amorphous cobalt-molybdenum-boron-phosphorus (83 at.% Co, 6 at.% Mo, 3 at.% B and 8 at.% P) by ML-r2SCAN meta-GGA (remark: a learned potential made the glass) => average bond length 2.499 Å
amorphous Ti0.54Y0.46O1.77 by ML-r²SCAN+rVV10 (remark: a learned potential made the glass) => average bond length 2.134 Å
amorphous Ti0.66Nb0.25Lu0.09O2.08 by ML-r²SCAN+rVV10 (remark: a learned potential made the glass) => average bond length 1.986 Å
amorphous Sn0.82Mg0.18O1.82 by ML-r²SCAN+rVV10 (remark: a learned potential made the glass) => average bond length 2.064 Å
amorphous boron silicon lanthanum oxynitride (Si/(B+Si+La) = 0.33, La/(B+Si+La) = 0.3, N/(N+O) = 0.36) by ML-r²SCAN+rVV10 (remark: a learned potential made the glass) => average bond length 2.037 Å
amorphous Hf0.45Zr0.42Ba0.13O1.87 by ML-r²SCAN+rVV10 (remark: a learned potential made the glass) => average bond length 2.233 Å
amorphous La0.57Si0.43O1.71 by ML-r²SCAN+rVV10 (remark: a learned potential made the glass) => average bond length 2.259 Å
amorphous Si0.74Hf0.18Zr0.08O2 by ML-r²SCAN+rVV10 (remark: a learned potential made the glass) => average bond length 1.758 Å
amorphous Al56Zr22In22 oxide by ML-r²SCAN+rVV10 (remark: a learned potential made the glass) => average bond length 1.977 Å
amorphous Ga0.28Sn0.09Te0.63 by ML-r²SCAN+rVV10 (remark: a learned potential made the glass) => average bond length 2.738 Å
amorphous Si86Al14 oxynitride with 55% N by ML-r²SCAN+rVV10 (remark: a learned potential made the glass) => average bond length 1.716 Å
amorphous B84Ti16 oxynitride with 18% N by ML-r²SCAN+rVV10 (remark: a learned potential made the glass) => average bond length 1.550 Å